Machine-learning estimates, not calculations

[surrogate HSE06] AlAs, -2 state of the interstitial O atom, zinc-blende: energy barrier for diffusion (excluding formation) = 2.11 eV
[ML-r2SCAN] zinc-blende CdTe, Co in interstitial configuration carrying total charge +1: migration barrier = 0.48 eV
[ML-predicted r2SCAN] zinc-blende GaP, interstitial C atoms with charge -1: energy barrier for diffusion (excluding formation) = 0.96 eV
[surrogate HSE06] rock-salt MgO, diffusing C interstitials carrying total charge -2: rate-limiting migration barrier = 2.21 eV
[surrogate HSE06] ZnSe (F-43m), La migration by the interstitial mechanism, zinc-blende, charge +3: long-range migration barrier = 1.35 eV
[estimated HSE06] Al2O3 (C2/m), P(O) diffusing via V(O) in charge state -1, θ-phase: migration enthalpy = 4.49 eV
[ML-estimated r2SCAN] WC-type TaN, Lu_Ta + V_Ta complex: activation energy for migration = 4.23 eV
[ML-estimated r2SCAN meta-GGA] SiC (silicon carbide) (P6_3mc), migration of the vanadium interstitial, 4H, +1 charge state: migration barrier = 3.09 eV